These calculated values have been blurred a little, so none is exact.

Density functional theory with approximate DFT-HSE06 puts the binding energy (positive if they attract) (F_O(-1) + Hf_Al(-1) → F_O–Hf_Al(-2)) for the F_{O}-Hf_{Al} associate in sapphire (Al2O3) at about 2.53 eV.
Approximate DFT-r2SCAN segregation energy at the deepest site for Co in the Ru matrix (T = 700 K): -0.69 eV.
This section concerns the junction between lead titanate and calcium hafnate, (001) orientation, at the in-plane lattice constant of CaHfO3, whose hole barrier from the first layer into the second in approximate dielectric-dependent hybrid + spin-orbit coupling is about 1.60 eV.
This section concerns CoSi2 on Si(110), with segregated Sc (remark: this method failed its lab check), whose hole barrier in approximate r2SCAN with HSE06 band edges is 0.36 eV.
Result for Sn in place of Ge or Si at the interface of Si0.75Ge0.25 on Si(001) (1.69×10¹⁴ per cm²) (remark: the alloy is an ordered stand-in), approximate DFT-r2SCAN level, partition energy (inside Si0.75Ge0.25 less inside Si): -0.1 eV.
The approximate DFT-r2SCAN number for the segregation energy per defect of a (10-11) grain boundary in Ru with C at interstitial sites 2 and 3 is about -0.57 eV.
In the case of N on O's site next to O on N's site in Si2N2O (Cmc21), the binding energy (positive if they attract) (between neutral defects) from approximate DFT-HSE06 is about 3.01 eV.
Modelling Cl migration by the vacancy mechanism in Ga2O3 (C2/m, β-phase, on O's site, paired with a vacancy of O, charge +1) with approximate DFT-HSE06, one finds that the top of the highest hop in which the guest moves is about 3.71 eV.
Evaluating the energy relative to the main interface site (in place of Si, in the interior of Si) for Ga in place of Ge or Si at the interface of Si0.75Ge0.25 on Si(110) (1.19×10¹⁴ per cm²) (remark: the alloy is an ordered stand-in) with approximate DFT-HSE06 gives 0.16 eV.
In this work, the binding energy (positive if they attract) (Fermi level at mid-gap) for the Al_{B}-B_{N} associate in hexagonal BN at the approximate DFT-HSE06 level is 0.50 eV.
For monolayer palladium disulfide stacked on monolayer hafnium diselenide, the approximate r2SCAN+rVV10 with HSE06 band edges electron barrier from the lower sheet into the upper is 0.4 eV.
Checked the approximate DFT-HSE06 transition level above valence band (+1/-1) for the point defect F_{O} in B1 MgO (remark: at or just beyond a band edge in HSE06) and got 6.33 eV.
